Predictions of a model fitted to DFT for possibly hypothetical materials

Calculations on I4/mmm Hf3Te2(001) on P21/m V2O5(001) with ML-r²SCAN+rVV10 with HSE06 band edges (remark: this method failed a lab check) yield a Schottky barrier Φn of 0.38 eV.
Calculations on Pm-3m CoAl(110) on Fm-3m MgO(100), fit 2 with ML-r²SCAN+rVV10 with HSE06 band edges (remark: this method failed a lab check) yield a Schottky barrier Φn of 3.62 eV.
With ML-r²SCAN+rVV10 with HSE06 band edges, we obtain for YSi2 (001) [I41/amd] on top of NaNO3 (11-20) [R-3c] (remark: this method failed a lab check) a Schottky barrier Φn of 1.04 eV.
With ML-r²SCAN+rVV10 with HSE06 band edges, we obtain for P63/mmc Pr(0001) on Fm-3m ThO2(111) (remark: this method failed a lab check; 4f levels left out) a Schottky barrier Φn of 1.28 eV.
With ML-r²SCAN+rVV10 with HSE06 band edges, we obtain for W5Si3 (100) [I4/mcm] on top of Zn3Mo2O9 (001) [P21/m] (remark: this method failed a lab check) a Schottky barrier Φn of 1.32 eV.
Calculations on In (101) [I4/mmm] on top of PbZrO3 (011) [Pbam] with ML-r²SCAN+rVV10 with HSE06 band edges (remark: this method failed a lab check) yield a Schottky barrier Φn of 0.84 eV.
With ML-r²SCAN+rVV10 with HSE06 band edges, we obtain for TaC (100) [Fm-3m] on top of LaVO4 (011) [P21/c] (remark: this method failed a lab check) a Schottky barrier Φn of 0.63 eV.
With ML-r²SCAN+rVV10 with HSE06 band edges, we obtain for I4/mmm Y2BiO2(101) on Pm-3m CsPbCl3(100) (remark: this method failed a lab check) a Schottky barrier Φn of 0.18 eV.
With ML-r²SCAN+rVV10 with HSE06 band edges, we obtain for Fm-3m Ag(110) on P42/mnm GeO2(110) (remark: this method failed a lab check) a Schottky barrier Φn of 0.27 eV.
With ML-r²SCAN+rVV10 with HSE06 band edges, we obtain for Im-3m Nb(110) on Fm-3m Ar(111), fit 2 (remark: this method failed a lab check) a Schottky barrier Φn of 3.52 eV.
With ML-r²SCAN+rVV10 with HSE06 band edges, we obtain for Os (0001) [P63/mmc] on top of ThSiO4 (110) [I41/amd] (remark: this method failed a lab check) a Schottky barrier Φn of 2.70 eV.
With ML-r²SCAN+rVV10 with HSE06 band edges, we obtain for Pm-3m TbHg(100) on Pbcn CaB2O4(101) (remark: this method failed a lab check; 4f levels left out) a Schottky barrier Φn of 1.45 eV.
Calculations on Mo (110) [Im-3m] on top of GaPO4 (0001) [P3121] with ML-r²SCAN+rVV10 with HSE06 band edges (remark: this method failed a lab check) yield a Schottky barrier Φn of 1.95 eV.
With ML-r²SCAN+rVV10 with HSE06 band edges, we obtain for P6/mmm BaAg5(10-10) on P21/c HfO2(10-1) (remark: this method failed a lab check) a Schottky barrier Φn of 1.44 eV.
With ML-r²SCAN+rVV10 with HSE06 band edges, we obtain for AuSn (10-11) [P63/mmc] on top of InGaSb2 (100) [P-4m2] [zincblende (110)] (remark: this method failed a lab check) a Schottky barrier Φn of 0.05 eV.
With ML-r²SCAN+rVV10 with HSE06 band edges, we obtain for WN (10-10) [P-6m2] on top of GeTe (100) [Fm-3m] (remark: this method failed a lab check) a Schottky barrier Φn of 0.52 eV.
With ML-r²SCAN+rVV10 with HSE06 band edges, we obtain for P63/mmc AlTi4N3(0001) on I4/mmm Ba2PbO4(001) (remark: this method failed a lab check) a Schottky barrier Φn of -0.19 eV.
Calculations on Pmmn Ag3Sn(001) on R-3m Bi2Te3(0001) with ML-r²SCAN+rVV10 with HSE06 band edges (remark: this method failed a lab check) yield a Schottky barrier Φn of -0.81 eV.
Calculations on P63/mmc Ta2AlC(0001) on Fm-3m MnO(100) with ML-r²SCAN+rVV10 with HSE06 band edges (remark: this method failed a lab check) yield a Schottky barrier Φn of 0.79 eV.
With ML-r²SCAN+rVV10 with HSE06 band edges, we obtain for P4/mmm TiAlN2(001) [rock salt (100)] on R-3m LaSb5O12(10-11) (remark: this method failed a lab check) a Schottky barrier Φn of 0.94 eV.
Calculations on CuSe2 (001) [Pnnm] on top of InNbO4 (010) [P2/c] with ML-r²SCAN+rVV10 with HSE06 band edges (remark: this method failed a lab check) yield a Schottky barrier Φn of 2.29 eV.
With ML-r²SCAN+rVV10 with HSE06 band edges, we obtain for Ru (10-11) [P63/mmc] on top of RuGe (100) [P213] (remark: this method failed a lab check) a Schottky barrier Φn of 0.32 eV.
Calculations on HoAs (100) [Fm-3m] on top of SrCaSn (001) [Pnma] with ML-r²SCAN+rVV10 with HSE06 band edges (remark: this method failed a lab check; 4f levels left out) yield a Schottky barrier Φn of 0.72 eV.
With ML-r²SCAN+rVV10 with HSE06 band edges, we obtain for V2AlC (0001) [P63/mmc] on top of AgInS2 (110) [I-42d], fit 2 (remark: this method failed a lab check) a Schottky barrier Φn of -0.16 eV.